Estimated by a model fitted to DFT

Crystal & Case & Method & Result \\
\hline
monoclinic HfO2 & interstitial Mn paired with a N_i interstitial & ML-estimated HSE06 & binding energy for Mn_i(-1) + N_i(-3) → Mn_i–N_i(-4) -0.08 eV \\
silicon & interstitial Mn next to interstitial Na & ML-HSE06 & binding energy for E_F pinned at the conduction band's bottom 0.35 eV \\